Approximate values from a learned model (not simulated directly)

[ML-r2SCAN] BaSr7Ca5 (space group Imm2): Young's modulus = 16.4 GPa
[ML-r2SCAN+U] rhombohedral SrNb6Tl2Cl18 (space group R-3): Young's modulus = 29.8 GPa